Estimated by a model fitted to DFT

compound & theory & remark & work of separation per unit area [J m⁻²] \\
\hline
CrO2(110)/Cu(111) stack & surrogate r2SCAN+rVV10 & - & 1.69 \\
V8N(100)/Te(10-10) stack & surrogate r2SCAN+rVV10 & this method failed a lab check: work of separation & 3.21 \\
P4/mbm Mo3B2(201) on Fdd2 Ba3P4(100) & surrogate r2SCAN+rVV10 & this method failed a lab check: work of separation & 2.51 \\
VP(10-10)/V3B4(001) stack & surrogate r2SCAN+rVV10 & - & 3.77 \\
Fd-3m Si(100) on C2/c CaGa4O7(110) & surrogate r2SCAN+rVV10 & - & 2.47 \\
R-3m Bi(01-12) on R-3m KLaTe2(10-14) & surrogate r2SCAN+rVV10 & this method failed a lab check: work of separation & 0.47 \\
P63/mmc SrAgP(0001) on R-3m CdCl2(0001) & surrogate r2SCAN+rVV10 & - & 0.57 \\
Si(100)/InS(100) stack & surrogate r2SCAN+rVV10 & - & 1.62 \\